Values estimated by a neural network for known or invented materials:

According to ML-DFT-r2SCAN, a-Zn40S31Te29 (remark: a learned potential made the glass) has an ε(0) of 15.4.
At the ML-DFT-r2SCAN level, La6MgSc in P4/mmm shows a formation energy per atom of 0.02 eV per atom.
At the ML-r²SCAN+rVV10 level, amorphous 48.1Al2O3-22.2TiO2-19.3SiO2-10.4ZnO (mol%) (remark: a learned potential made the glass) shows an E_form of -3.11 eV per atom.
According to ML-DFT-r2SCAN, the crystalline Mo3AlN4/amorphous ZrO2 interface, with 4.5 O/nm² at the interface (remark: a learned potential made the glass; this method failed a lab check) has a Φ_m,eff of 4.70 eV.
At the ML-DFT-r2SCAN level, the Pd impurity in HCP Co at T = 750 K shows a Gibbs energy of GB segregation of -0.26 eV.
At the ML model of the bands' velocities (r²SCAN, with PBEsol's spin-orbit correction) level, AgAu6Pd in Amm2 shows a r2SCAN plasma frequency of 6.91 eV.
According to ML-DFT-r2SCAN, As4Np5O40Sr5V6 in C2/c has a bulk modulus B_0 of 85 GPa.
According to ML-DFT-HSE06, CaNpO6Zr in P-31c has a predicted band gap E_g of 3.99 eV.
According to ML-DFT-r2SCAN, O6Pt2SiTh in I41/a has an isotopically pure average lattice thermal conductivity at 300 K (r2SCAN, BTE) of 11.1 W/(m·K).
At the ML-r²SCAN+U level, AsLa8Mn8O48Te7 in P-1 shows a CBM effective mass of 7.3 m₀.
According to an ML model of the study of a defect (r²SCAN, against HSE06's band edges), H_i in Ba2O5Y2 in C2/m (remark: further charges may be stable) has an E_form (mid-gap Fermi level, growth conditions favoring the defect) of 0.48 eV.
At the ML-HSE06 on a learned potential's paths level, Cd_i diffusion in Cd3Ge2Hg2O4Se7 in I-4m2 (ion charge: 2, path: the easiest) shows a diffusion barrier of 0.47 eV.
According to ML-DFT-r2SCAN, Nb2CrRh9 in P4/mmm has a formation energy per atom of -0.42 eV per atom.
At the ML-r²SCAN+rVV10 level, RbTbSe2(0001) deposited on BaI2(001) (remark: this method failed a lab check) shows an ideal work of separation (W_sep) of 0.40 J/m2.
According to ML-DFT-r2SCAN, Ba2K2La3O15V3 in Cc has a static dielectric constant of 17.1.
At the ML-r²SCAN+rVV10 with HSE06 band edges level, a MgO(100)/NaMgAs(001) junction shows a valence band offset E_v(MgO) − E_v(NaMgAs) of -2.70 eV.